Task: estimate the ML model of a dielectric-dependent hybrid + spin-orbit coupling result for LaGaO3/Ba0.5Ca0.5HfO3 on SrTiO3(001) (remark: this method failed a lab check).
Answer: Ev(LaGaO₃) - Ev(Ba₀.₅Ca₀.₅HfO₃) 0.34 eV

Task: estimate the ML model of a dielectric-dependent hybrid + spin-orbit coupling result for the junction between Pb₀.₅Sr₀.₅TiO₃ and BaTi₀.₇₅Sn₀.₂₅O₃, pseudomorphic on KNbO₃(001) (remark: this method failed a lab check).
Answer: Ev(Sr₀.₅Pb₀.₅TiO₃) - Ev(BaSn₀.₂₅Ti₀.₇₅O₃) 1.02 eV

Q: What does ML-r2SCAN+rVV10 with HSE06 band edges give for LaPO₄(010) with a Fe(110) overlayer?
A: The electron injection barrier is 3.23 eV.

Task: estimate the ML-RPBE result for the ordered Ga₀.₇₅Al₁.₂₅O₃ (110) surface [#230].
Answer: E_ads of COOH (RPBE) -0.64 eV

Task: estimate the ML-HSE06 result for WC-type ZrTe.
Answer: estimated E_gap 0.00 eV

Q: What does ML-r2SCAN+rVV10 give for CuLu₂LiSe₄ [#160]?
A: The electron band mass is 0.57 mₑ.

Task: estimate the ML-r2SCAN result for the V₂TiB₂ (100) surface [#127].
Answer: vacuum work function 3.81 eV

Task: estimate the ML model of a dielectric-dependent hybrid + spin-orbit coupling result for β-Al0.75Ga1.25O3/β-AlGaO3 on β-Al1.5Ga0.5O3(010) (remark: this method failed a lab check).
Answer: Ec(β-AlGaO₃) - Ec(β-Al₀.₇₅Ga₁.₂₅O₃) 0.33 eV